# Values estimated by a neural network for real and hypothetical materials (not calculations)

When Ag2HgGeTeSe3 [Cm, monoclinic] is calculated with ML-GW (G0W0 from HSE06), the predicted band gap is 0.58 eV.
We ran ML-r2SCAN+rVV10 on CaIn4P4S [R3m, rhombohedral] and found that its formation energy is -0.70 eV/atom.
When Hg2Mg2Te3Se [C2] is calculated with ML-r2SCAN and r2SCAN+rVV10, the static dielectric constant is 12.5.
When Ca4Ti5Si4O22 [P1, triclinic] is calculated with ML-r2SCANh, the static dielectric constant is 26.3.
We ran ML-r2SCAN on SrNp2B4O12 [P21] and found that its formation energy is -2.98 eV/atom.
When Hf3Cr6Re2Pt8Au [I-4, tetragonal] is calculated with ML-r2SCAN, the bulk modulus is 201 GPa.
We ran ML-r2SCAN+rVV10 on cubic SrF2(110) on a hexagonal GaN(11-20) substrate (remark: this method failed a lab check) and found that its work of separation is 0.77 J/m².
When ordered In1.9375Ga0.0625O3 [R3, rhombohedral] (temperature: 300) is calculated with ML-r2SCAN, the mean lattice thermal conductivity with one isotope of each element at 300 K by the Boltzmann equation in r2SCAN is 7.9 W/(m K).